Estimated by a model fitted to DFT

crystal; functional; remark; work of separation [J m⁻²]
Tl(0001) on Zr-ended SrZrO3(010) (orthorhombic perovskite structure); ML-r2SCAN+rVV10; this method failed a lab check: a work of adhesion's change between two substrates; 0.6
R-3m PtCoO2(0001) on P-62m CaAgAs(10-10); ML-r2SCAN+rVV10; this method failed a lab check: work of separation; 3.8
Bi(011̄2) on top of TaP(001); ML-r2SCAN+rVV10; -; 2.9
HfB₂(101̄1) on top of MgSe₂(100); ML-r2SCAN+rVV10; this method failed a lab check: work of separation; 2.2